Approximate values: calculated results with some random noise added.

The approximate DFT (r2SCAN) data give the site energy w.r.t. the main interface site (substitutional, 1st Si atomic layer) for the Si-on-Si₀.₇₅Ge₀.₂₅(001) heterojunction with Te incorporated on an interfacial Ge or Si lattice site (1.66×10¹⁴ atoms/cm²) (remark: the alloy is an ordered stand-in) as about 0.04 eV.
Modelling the Mg₀.₄₃₇₅Cd₀.₅₆₂₅S/Al₀.₁₈₇₅Ga₀.₈₁₂₅As₀.₇₅P₀.₂₅ heterojunction, (110) orientation, at the in-plane lattice constant of Ge (remark: this method failed a lab check: barrier for electrons) with approximate HSE06+SOC, one finds that the Ec(second layer) - Ec(first layer) is about 0.45 eV.
For the shift in the Schottky barrier for electrons of Sb substituting for Si on the film side of the interface between Si and amorphous Ti₀.₃₃Si₀.₆₇ (sample 2, site 1, coordinated by 2 Ti and 3 Si), approximate HSE06+SOC yields -0.2 eV.
Note that the approximate hybrid DFT (HSE06) metastable (2+/+) double donor level below the conduction band for S on O's site next to a vacancy of O in alpha-quartz SiO2 (P3221) (remark: S_O–v_O(+2) has rearranged away from the named sites; S_O–v_O(+2) may not be converged) is 4.28 eV.
The entry for Zn on Al's site next to Zn on Al's site in wurtzite AlN (P63mc) records the approximate hybrid DFT (HSE06) binding energy (positive = bound) for neutral pair from neutral constituents as -0.02 eV.
